Estimates from a network trained on simulations:

When the Bi_W defect in Mg3Mo2WO12 (space group P3_121, #152) is calculated with ML-DFT-HSE06 (remark: further charges may be stable), the trap level E_t − E_v (0/-) is 1.92 eV.